Surrogate-model predictions

[ML-r2SCAN+rVV10] hafnium dihydride (101) [I4/mmm]/YMg (100) [Pm3̄m]: ideal work of separation (W_sep) = 1.95 J/m2